Estimates for ideal, clean interfaces

## orthorhombic perovskite-type CaTiO3(100) covered by Al(111)
ML-predicted r2SCAN+rVV10 results
remark: this method failed a lab check: a work of adhesion's change between two substrates
interfacial cleavage energy: 1.05 J m-2